compound; space group; system; functional; remark; result
rock-salt HoN(100)/SiO2(110) [I-42d]; -; -; ML-r2SCAN+rVV10; this method failed a lab check; interfacial work of separation 2.0 J m-2
Ta13Se72S15 glass; -; -; ML-r2SCAN with HSE06's shift; "a learned potential made the glass; this method failed a lab check"; estimated Tauc gap energy E_T 1.4 eV
amorphous Ti0.8Ba0.2O1.8 in contact with 4H-SiC; -; -; ML-r2SCAN with hybrid band edges; "a learned potential made the glass; this method failed a lab check"; CBO (insulator relative to the semiconductor) -0.2 eV
Ba2Ir3Ti6; C2/m; -; ML-r2SCAN; -; room-temperature resistivity 110 μΩ cm
C14H10ClP3S; P-1; -; ML-r2SCAN+rVV10; -; ΔH_f 0.0 eV atom⁻¹
bismuth indate (BiInO3); R3c; single Bi ↔ In site swap, charge: 0; ML-r2SCAN+U; -; close anti-site pair energy 1.4 eV
Gd4ScTaO10; R-3m; Gd interstitial migration, ion charge: 3, path: the easiest; ML-HSE06 on a learned potential's paths; -; diffusion barrier 1.4 eV
BaWMo2Se6; P1; -; ML-r2SCAN+rVV10; -; estimated energy band gap 0.9 eV
Ga7AgTe21As8S3; P2_1; -; ML-r2SCAN and r2SCAN+rVV10; -; electronic dielectric constant 11
cubic dysprosium pyrogermanate; -; neutral Ge vacancy, Ge-rich; ML-r2SCAN; -; formation energy 11.2 eV
TiMn5Ir6; Immm; -; ML-r2SCAN; -; estimated energy band gap 0.0 eV
72.6B2O3–16La2O3–11.3SrO glass (mol%); -; -; ML-r2SCAN+rVV10; a learned potential made the glass; Young modulus 57 GPa
La2(CN2)S2; C2/m; -; ML-r2SCAN; without LO-TO splitting; top zone-centre optical mode 2033 cm^-1
rubidium hexafluoroarsenate (RbAsF6); R-3m; substitutional Zn on the As site, in the growth that favours it most; ML-r2SCAN with HSE06 band edges; further charges may be stable; defect formation energy at mid-gap 2.1 eV
Bi2ZnSnO6; Imma; at 300 K; ML-r2SCAN+U; -; k_L (no isotope scattering) 1.8 W m-1 K-1
Re(0001)–NbN(001) (rock salt type) interface; -; -; ML-r2SCAN+rVV10; this method failed a lab check; interfacial work of separation 3.2 J m-2
cubic Ta3Al2C(100)/cubic CdS(110); -; -; ML-r2SCAN+rVV10; this method failed a lab check; interfacial work of separation 1.9 J m-2
(1 1 2)-oriented CuTi2Al5 surface; I4/mmm; -; ML-r2SCAN; -; vacuum work function 4.3 eV
dibismuth trimolybdenum dodecaoxide (Bi2Mo3O12); P2_1/c; substitutional Sn on the Bi site, in the growth that favours it most; ML-r2SCAN with HSE06 band edges; further charges may be stable; defect formation energy at mid-gap 1.2 eV
(0 0 1)-oriented Li2GdY2SnF15 surface; I2_12_12_1; -; ML-r2SCAN; -; ionization potential 9.0 eV
(10-14)-oriented Ba2Ir3O8 surface; R-3m; -; ML-r2SCAN; -; γ_surf 0.9 J m-2
(1 0 0)-oriented B5AsN4 surface; P2_1/c; -; an ML model of the study of adsorption in HSE06+D4 (starting from r2SCAN+rVV10's structures); -; O adsorption energy (HSE06+D4) 1.4 eV
Y2Ru2Ga2C; C2/m; -; ML-r2SCAN; -; B_0 113 GPa
Li3Pa4AgSb2O18; I4/mmm; -; ML-r2SCAN; -; electronic dielectric permittivity ε_el (r2SCAN meta-GGA) 5.4